Surrogate-model predictions

crystal; symmetry; case; functional; migration barrier [eV]
zinc telluride; -; Pt hopping between interstitial positions, 2+ charge state; surrogate HSE; 0.69
orthorhombic hafnia; Pca21; Cu hopping between interstitial positions, polar orthorhombic, 1- charge state; estimated HSE; 1.18
hexagonal silicon carbide; P63mc; Vac_C-mediated S_C diffusion, 4H, 2- charge state; ML-predicted r²SCAN; 3.83
BAs; F-43m; Li migration by the vacancy mechanism, zinc-blende, on B's site, paired with a vacancy of B, charge -3; surrogate r²SCAN; 3.42
gallium arsenide; -; Nb hopping between interstitial positions, 1+ charge state; ML-estimated r²SCAN; 1.43
cubic zinc sulphide; F-43m; Vac_Zn-mediated Si_Zn diffusion, zinc-blende, neutral charge state; ML-estimated r²SCAN; 2.1
germanium; -; Vac_Ge-mediated Pd_Ge diffusion, 1- charge state; surrogate r²SCAN; 0.86
Sc2O3; Ia-3; Ge migration by the interstitial mechanism, bixbyite, charge +4; ML-predicted r²SCAN; 2.05
InP; F-43m; Pt migration by the interstitial mechanism, zinc-blende, charge +1; ML-estimated r²SCAN; 0.63
tetragonal tin monoxide; P4/nmm; Be hopping between interstitial positions, tetragonal, 2+ charge state; ML-estimated HSE; 0.8
cubic yttria; Ia-3; As hopping between interstitial positions, bixbyite, 5+ charge state; ML-predicted r²SCAN; 2.17
zinc oxide; -; Nb hopping between interstitial positions, 4+ charge state; ML-HSE; 1.35
cubic titanium carbide; Fm-3m; Vac_C-mediated Br_C diffusion, rock-salt; ML-r²SCAN; 4.5
zinc selenide; -; Ta hopping between interstitial positions, neutral charge state; ML-r²SCAN; 1.14
magnesium oxide; -; Al hopping between interstitial positions, 1- charge state; ML-estimated HSE; 1.02
cubic calcium fluoride; Fm-3m; Co hopping between interstitial positions, fluorite-type, neutral charge state; estimated r²SCAN; 1.16
tetragonal titanium dioxide; I41/amd; Fe hopping between interstitial positions, anatase, 1+ charge state; ML-predicted HSE; 0.67
rhombohedral aluminum oxide; R-3c; W hopping between interstitial positions, corundum, neutral charge state; ML-r²SCAN; 2.38
orthorhombic titanium disilicide; Fddd; F hopping between interstitial positions, C54; ML-estimated r²SCAN; 0.92
AlAs; F-43m; N migration by the vacancy mechanism, zinc-blende, on As's site, paired with a vacancy of As, charge -1; ML-estimated r²SCAN; 2.59
cadmium telluride; -; Zr hopping between interstitial positions, 3+ charge state; surrogate r²SCAN; 1.35
tetragonal germania; P42/mnm; Pd hopping between interstitial positions, rutile, 2+ charge state; estimated r²SCAN; 0.97
aluminum nitride; -; vanadium hopping between interstitial positions, neutral charge state; estimated r²SCAN; 1.94
hexagonal tungsten diselenide; P63/mmc; Re hopping between interstitial positions, bulk 2H, 1+ charge state; surrogate HSE; 1.47